Rough figures, taken from calculations and perturbed at random.

The approximate hybrid DFT (HSE06) prediction for the binding energy (positive if they attract) (v_Mg(-2) + v_O(0) → v_Mg–v_O(-2)) of the V_O–V_Mg complex in MgO is -0.2 eV.
The approximate hybrid DFT (HSE06) binding energy (positive if they attract) (Fermi level at the valence band's top) for the Fᵢ–Sn_Ge complex in Ge is -0.35 eV.
Modelling the Oᵢ–Hf_La complex in hexagonal La₂O₃ (P3̄m1) with approximate hybrid DFT (HSE06), one finds that the binding energy (positive if they attract) (Hf_La(+1) + O_i(0) → Hf_La–O_i(+1)) is about 0.2 eV.
Here the binding energy (positive if they attract) (Hf_Al(-1) + Si_Al(-1) → Hf_Al–Si_Al(-2)) for the Si_Al–Hf_Al complex in alpha-Al₂O₃ (R3̄c) is given by approximate hybrid DFT (HSE06) as 2.53 eV.
The approximate hybrid DFT (HSE06) number for the binding energy (positive if they attract) (Fermi level at the valence band's top) of the V_O–F_O complex in ZnO is about -1.4 eV.
In approximate hybrid DFT (HSE06), the binding energy (positive if they attract) (Fermi level at the conduction band's bottom) associated with the Sr_Zr–C_O complex in monoclinic ZrO₂ (P2₁/c) is -1.96 eV.
Our approximate hybrid DFT (HSE06) estimate of the binding energy (positive if they attract) (Al_Si(-1) + La_Zr(-1) → Al_Si–La_Zr(-2)) for the La_Zr–Al_Si complex in zircon-type ZrSiO₄ is about -0.31 eV.
When the Sn_Ga–N_O complex in ZnGaInO₄ (P2/m, chemically ordered alloy) (remark: the host may rearrange around N_O–Sn_Ga(+3); the host may rearrange around N_O(+2)) is treated with approximate hybrid DFT (HSE06), the binding energy (positive if they attract) (N_O(+2) + Sn_Ga(+1) → N_O–Sn_Ga(+3)) is about -0.54 eV.
Approximate hybrid DFT (HSE06) binding energy (positive if they attract) (Cl_O(-1) + Y_Al(0) → Cl_O–Y_Al(-1)) for Cl on O's site next to Y on Al's site in α-Al2O3 (R-3c) (remark: the host may rearrange around Cl_O–Y_Al(-1); the host may rearrange around Cl_O(-1)): about 0.28 eV.
In the case of In on Hf's site next to In on Hf's site in monoclinic HfO2 (P21/c), the binding energy (positive if they attract) (In_Hf(0) + In_Hf(0) → In_Hf–In_Hf(0)) from approximate DFT (r2SCAN) is about 0.43 eV.
Result for the Li_Ga–In_Ga complex in β-Ga₂O₃ (C2/m), approximate hybrid DFT (HSE06) level, binding energy (positive if they attract) (Fermi level at mid-gap): about -0.28 eV.
The approximate hybrid DFT (HSE06) result for the binding energy (positive if they attract) (F_O(+1) + Na_Zn(-1) → F_O–Na_Zn(0)) of the Na_Zn–F_O complex in ZnO (remark: a level of Na_Zn may be missing) is 1.2 eV.
For the Hᵢ–N_Te complex in ZnTe, the binding energy (positive if they attract) (N_Te(-1) + H_i(+1) → N_Te–H_i(0)) expected from approximate DFT (r2SCAN) is 2.24 eV.
As for the Hf_Ge–F_O complex in alpha-quartz GeO₂, the binding energy (positive if they attract) (F_O(+1) + Hf_Ge(0) → F_O–Hf_Ge(+1)) with approximate hybrid DFT (HSE06) comes out at 0.41 eV.
Density functional theory with approximate DFT (r2SCAN) puts the binding energy (positive if they attract) (C_i(-1) + C_i(0) → C_i–C_i(-1)) for the Cᵢ–Cᵢ complex in diamond (C) at about 6.55 eV.
Q: What is the approximate hybrid DFT (HSE06) binding energy (positive if they attract) (Ga_Zr(0) + F_i(0) → Ga_Zr–F_i(0)) for the Fᵢ–Ga_Zr complex in baddeleyite (ZrO₂) (remark: the host may rearrange around F_i(0); F_i can rearrange into a lower defect)? A: about 2.35 eV.
